Neural-network predictions (not first-principles results):

When NaGaH3BP2O10 (C2/c, monoclinic) is calculated with ML-r2SCAN, the formation energy is -2.10 eV per atom.
We ran ML-PBEsol on the Mn-In compound MnIn2 (P-1, triclinic) and found that its resistivity at 300 K is 75 μΩ cm.
When C2/m As2Te3(001) on R-3c Ga2O3(01-12) is calculated with ML-r²SCAN+rVV10 (remark: this method failed a lab check), the work of separation is 0.44 J/m².
We ran ML-r²SCAN+rVV10 on monolayer BiOI on Os(10-10) and found that its unrelaxed work of separation is 0.83 J/m².